Estimates for ideal, clean interfaces

{"compound": "I4/mcm W2B (211) deposited on P-6m2 WN (10-10)", "method": "ML-estimated r2SCAN+rVV10", "work of interfacial separation [J m⁻²]": 2.96}
{"compound": "Cmcm Hf3AlN (001) deposited on I41/amd BaCu2O2 (100)", "method": "ML-estimated r2SCAN+rVV10", "remark": "this method failed a lab check: work of separation", "work of interfacial separation [J m⁻²]": 2.2}
{"compound": "Fm-3m Cs2TeCl6 (110) deposited on R3m Sb2TeSe2 (0001)", "method": "ML-estimated r2SCAN+rVV10", "work of interfacial separation [J m⁻²]": 0.19}
{"compound": "P21/c MoO2 (100) deposited on Pm-3m YZn (111)", "method": "ML-estimated r2SCAN+rVV10", "work of interfacial separation [J m⁻²]": 2.42}
{"compound": "P6/mmm ScB2 (11-20) deposited on Pnma Ba3GeO (010)", "method": "ML-estimated r2SCAN+rVV10", "remark": "this method failed a lab check: work of separation", "work of interfacial separation [J m⁻²]": 1.38}
{"compound": "Fm-3m Th (111) deposited on Pm-3m PrB6 (111)", "method": "ML-estimated r2SCAN+rVV10", "work of interfacial separation [J m⁻²]": 2.44}
{"compound": "LiYF4 (112) (scheelite structure) with a Be (0001) overlayer", "method": "ML-estimated r2SCAN+rVV10", "remark": "this method failed a lab check: a work of adhesion's change between two substrates", "work of separation (WoS) [J m⁻²]": 0.61}
{"compound": "P63/mmc Ti3Al (0001) deposited on Im-3m Fe (110)", "method": "ML-estimated r2SCAN+rVV10", "work of interfacial separation [J m⁻²]": 4.92}
{"compound": "Fm-3m TiC(100) on Pm-3m TmAu(111)", "method": "ML-estimated r2SCAN+rVV10", "work of interfacial separation [J m⁻²]": 2.23}
{"compound": "Pm-3n V3Ge (100) deposited on Pm-3m HfRu (100)", "method": "ML-estimated r2SCAN+rVV10", "work of interfacial separation [J m⁻²]": 5.39}
{"compound": "Pnma PdGe (011) deposited on P-3m1 BaMg2Sb2 (10-11)", "method": "ML-estimated r2SCAN+rVV10", "remark": "this method failed a lab check: work of separation", "work of interfacial separation [J m⁻²]": 1.04}
{"compound": "Pnnm OsP2 (010) deposited on P21/m ZrS3 (001)", "method": "ML-estimated r2SCAN+rVV10", "work of interfacial separation [J m⁻²]": 0.45}
{"compound": "Na(110) on CoSi2(111) (fluorite structure)", "method": "ML-estimated r2SCAN+rVV10", "remark": "this method has passed no lab check, and failed one on pairs that react", "work of separation (WoS) [J m⁻²]": 1.78}
{"compound": "P6/mmm TaB2 (10-12) deposited on Ibam Ba2ZnBi2 (010)", "method": "ML-estimated r2SCAN+rVV10", "remark": "this method failed a lab check: work of separation", "work of interfacial separation [J m⁻²]": 1.56}
{"compound": "Pm-3m TmAu (100) deposited on Fm-3m Co (111)", "method": "ML-estimated r2SCAN+rVV10", "work of interfacial separation [J m⁻²]": 3.51}
{"compound": "Sc2O3 (110) (bixbyite structure) with a Li (110) overlayer", "method": "ML-estimated r2SCAN+rVV10", "remark": "this method failed a lab check: a work of adhesion's change between two substrates", "work of separation (WoS) [J m⁻²]": 1.22}
{"compound": "P-62m CaAgAs (0001) deposited on P-3m1 SrZn2P2 (0001)", "method": "ML-estimated r2SCAN+rVV10", "work of interfacial separation [J m⁻²]": 0.79}
{"compound": "I-42m Cu2ZnGeSe4 (001) deposited on I-42m Cu2CdSnTe4 (001)", "method": "ML-estimated r2SCAN+rVV10", "work of interfacial separation [J m⁻²]": 0.45}
{"compound": "P-4m2 AlGaAs2 (112) [zincblende (110)] deposited on Fm-3m ThO2 (110)", "method": "ML-estimated r2SCAN+rVV10", "work of interfacial separation [J m⁻²]": 1.44}
{"compound": "P6/mmm LaCu2(10-10) on I4/mmm SrGa4(103)", "method": "ML-estimated r2SCAN+rVV10", "work of interfacial separation [J m⁻²]": 2.26}
{"compound": "I4/mcm V5Si3 (110) deposited on Pm-3m LaMg (110)", "method": "ML-estimated r2SCAN+rVV10", "work of interfacial separation [J m⁻²]": 2.84}
{"compound": "R-3m Ba3P2O8 (0001) deposited on R-3m Sr3V2O8 (0001)", "method": "ML-estimated r2SCAN+rVV10", "work of interfacial separation [J m⁻²]": 1.44}
{"compound": "I-43d Sc4C3(110) on F-43m BN(110)", "method": "ML-estimated r2SCAN+rVV10", "work of interfacial separation [J m⁻²]": 2.08}
{"compound": "Fm-3m Au(100) on Pm-3m LaPd3(100)", "method": "ML-estimated r2SCAN+rVV10", "work of interfacial separation [J m⁻²]": 3.4}
{"compound": "C-terminated Ti3AlC (111) (antiperovskite structure) with a Cd (0001) overlayer", "method": "ML-estimated r2SCAN+rVV10", "remark": "this method has passed no lab check, and failed one on pairs that react", "work of separation (WoS) [J m⁻²]": 1.88}
{"compound": "LaAlO3 (11−20) (rhombohedral perovskite structure) with a Sb (0001) overlayer", "method": "ML-estimated r2SCAN+rVV10", "remark": "this method failed a lab check: a work of adhesion's change between two substrates", "work of separation (WoS) [J m⁻²]": 0.38}
{"compound": "C2/m TiO(20-1) on Im-3m Mo(100)", "method": "ML-estimated r2SCAN+rVV10", "work of interfacial separation [J m⁻²]": 3.07}
{"compound": "Fd-3m LaPt2 (111) deposited on Pm-3m NbRh3 (111)", "method": "ML-estimated r2SCAN+rVV10", "work of interfacial separation [J m⁻²]": 3.69}
{"compound": "Fm-3m Ag (110) deposited on P-6m2 WN (10-12)", "method": "ML-estimated r2SCAN+rVV10", "work of interfacial separation [J m⁻²]": 2.62}
{"compound": "Fm-3m Pd (100) deposited on P4/mmm CoPt (100)", "method": "ML-estimated r2SCAN+rVV10", "work of interfacial separation [J m⁻²]": 4.1}
{"compound": "P213 ZrOS (100) deposited on Cmc21 SrBi2Ta2O9 (100)", "method": "ML-estimated r2SCAN+rVV10", "work of interfacial separation [J m⁻²]": 2.23}
{"compound": "C2/m Hf2Te (001) deposited on R-3m SnSb2Te4 (0001)", "method": "ML-estimated r2SCAN+rVV10", "remark": "this method failed a lab check: work of separation", "work of interfacial separation [J m⁻²]": 0.67}